# Properties predicted by machine learning for materials that may not exist

monolayer molybdenum disulfide/zirconium carbide (100) / ML-r²SCAN+rVV10 / W<sub>ad</sub> (unrelaxed) 0.58 J m-2
Sc2Nb3InSn2O16 in C222 / ML-DFT (r2SCAN) / electron effective mass 1.08 m0
cubic zinc ferrite (100)/tetragonal InGaAs<sub>2</sub>(100) [zincblende (110)] heterojunction / ML-r²SCAN+rVV10 with HSE06 band edges / VBO (film − the substrate) -1.75 eV
Sn<sub>2</sub>S in Imma / ML-optB86b-vdW / formation energy per atom -0.19 eV atom⁻¹
Heusler SnZrNi<sub>2</sub> / ML-DFT (r2SCAN) / average linear thermal expansion coefficient at 300 K 13.6 ppm/K
NiCuP in P-62m / ML-DFT (r2SCAN) / predicted E<sub>gap</sub> 0.00 eV
melt-quenched amorphous Se-Te-As-Ge-Si (22 at.% Te, 17 at.% As, 17 at.% Ge and 9 at.% Si, balance Se) / an ML model of a learned potential / density (d) 4.35 g/cm3
junction between AlInSb (43.75% Al) and AlGaSb (68.75% Al) grown on GaSb(001) / ML-HSE06+SOC (remark: this method failed a lab check) / CBO (second layer − the first layer) 0.16 eV
tantalum nitride (10-10) (P-6m2) on top of orthorhombic calcium hydride (001), coincidence cell 3 / ML-r²SCAN+rVV10 with HSE06 band edges (remark: this method failed a lab check) / Schottky barrier Φ<sub>n</sub> 2.31 eV
Ti<sub>5</sub>Pb<sub>5</sub>O<sub>14</sub> in P1, Cl<sub>O</sub> defect / ML-hybrid DFT (HSE06) (remark: further charges may be stable) / ε(1+/0) − E<sub>v</sub> 0.75 eV
Rh<sub>3</sub>AuSb<sub>2</sub> in C2/m / ML-DFT (r2SCAN) / formation energy per atom -0.29 eV atom⁻¹
RuLi<sub>2</sub>S<sub>2</sub>O in P-1, (01-2) face, from the bulk band edges / ML-DFT (r2SCAN) / valence band maximum below the vacuum level 4.87 eV
cubic SrTl(110) on top of cubic zinc sulfide (110) / ML-r²SCAN+rVV10 with HSE06 band edges (remark: this method failed a lab check) / Schottky barrier Φ<sub>n</sub> 1.23 eV
Ga<sub>3</sub>PdZr<sub>2</sub> in P6<sub>3</sub>/mmc / ML-DFT (r2SCAN) / bulk modulus K 137 GPa
film of δ-Ni<sub>2</sub>Si(001) on tetragonal copper indium sulfide (110) / ML-r²SCAN+rVV10 (remark: this method failed a lab check) / work of separation 1.74 J m-2
strontium metaniobate in Pbam, oxygen vacancy migration, ion charge: -2, path: the easiest / ML-r²SCAN on a learned potential's paths / migration energy barrier 0.58 eV
ErPt<sub>3</sub> deposited on indium phosphide (001) / ML-DFT (r2SCAN) / interface energy 0.20 J m-2
AgNH<sub>3</sub>I in P2<sub>1</sub>/m / ML-hybrid DFT (HSE06) / ion-clamped dielectric constant 3.73
melt-quenched amorphous La<sub>32.7</sub>Al<sub>5.7</sub>Si<sub>2.5</sub>O<sub>52</sub>N<sub>7.1</sub> / ML-r²SCAN+rVV10 (remark: a learned potential made the glass) / ΔE<sub>form</sub> -3.32 eV atom⁻¹
FeMoTa<sub>4</sub> in P4/mmm, (100) face / ML-DFT (r2SCAN) / WF 3.87 eV
Cu<sub>3</sub>SiSnIr<sub>14</sub> in Immm, (013) face / ML-DFT (r2SCAN) / WF 5.12 eV
Zn<sub>4</sub>CdTe<sub>4</sub>S in I-4, temperature: 300 / ML-r²SCAN+rVV10 / Tr(κ<sub>L</sub>)/3 of the isotopically pure material at 300 K (BTE, r2SCAN functional) 6.8 W/m·K
palladium(111) on a rock salt-type zirconium nitride (110) substrate / ML-r²SCAN+rVV10 (remark: this method failed a lab check) / work of separation 3.86 J m-2
KTaO3/NaTaO3 on PbSnO3(001) / an ML model of a dielectric-dependent hybrid+SOC (remark: this method failed a lab check) / VBO (first layer − the second layer) 0.02 eV
CaHfAs<sub>2</sub>O<sub>8</sub> in I-4m2, (112) face / ML-DFT (r2SCAN) / surface formation energy 1.02 J m-2
monoclinic Zn<sub>3</sub>Mo<sub>2</sub>O<sub>9</sub>(101)/orthorhombic yttrium orthoferrite (001) heterojunction / ML-r²SCAN+rVV10 with HSE06 band edges / VBO (film − the substrate) -0.76 eV
SnNi<sub>2</sub>Se<sub>3</sub> in P2<sub>1</sub>, (100) face / ML-DFT (r2SCAN) / r²SCAN ΔE<sub>ads</sub>(H) 0.12 eV
melt-quenched amorphous Ti-La-Al-Nb-O (cation ratio Ti:La:Al:Nb = 53:24:11:12) / ML-r²SCAN+rVV10 (remark: a learned potential made the glass) / Young's modulus of elasticity 106 GPa
Pd<sub>4</sub>MgCa<sub>3</sub> in P4/mmm / ML-DFT (r2SCAN) / Drude plasma frequency 4.75 eV
melt-quenched amorphous Se-Sb-S-As (15 at.% Sb, 13 at.% S and 9 at.% As, balance Se) / an ML model of a learned potential / density (d) 4.39 g/cm3
Ga<sub>3</sub>ZnCa<sub>6</sub> in P2<sub>1</sub>/m, (100) face / ML-RPBE / RPBE-calculated hydrogen adsorption energy ΔE_H* -0.58 eV
junction between SiGe (90.625% Ge) and gallium antimonide grown on Si(001) / ML-HSE06+SOC (remark: this method failed a lab check) / CBO (second layer − the first layer) -0.03 eV